Estimates from a network trained on simulations for possibly hypothetical materials (not simulated directly).

With ML-r²SCAN, we obtain for RhGaAl (I4/mmm) a formation energy of -0.66 eV/atom.

Calculations on a-Si0.66Sc0.34O1.83 with ML-HSE (remark: a learned potential made the glass) yield a predicted gap with tail states of 5.62 eV.

Calculations on an O atom occupying a Sb lattice site in tetragonal Al2SbP (I-42d) (in the growth that favours it most) with ML-r2SCAN+rVV10 with HSE06 band edges (remark: further charges may be stable) yield a formation energy with Fermi level in mid gap of 2.91 eV.

Calculations on the Si1−xGex (x = 0.9375)/Si1−xSnx (x = 0.03125) interface, pseudomorphic on Si0.75Ge0.25(001) with ML-HSE06+SOC (remark: this method failed a lab check) yield an electron barrier from the first layer into the second of -0.45 eV.

With ML-r²SCAN, we obtain for the a-HfSiO4–OsAu interface (remark: a learned potential made the glass; this method failed a lab check) an effective work function of 4.88 eV.

With ML-HSE, we obtain for a S-on-Zn antisite defect in tetragonal CaZnS2 (P-4m2) (remark: further charges may be stable) a transition level above valence band (+1/0) of 0.83 eV.

Calculations on NiOH·H2O (C2/m) with ML-r2SCAN+rVV10 yield a predicted band gap of 2.46 eV.

Calculations on a (011)-oriented orthorhombic C14H10N6O4Zn surface (Cmmm) (from the bulk band edges) with ML-HSE yield an ionization potential of 7.09 eV.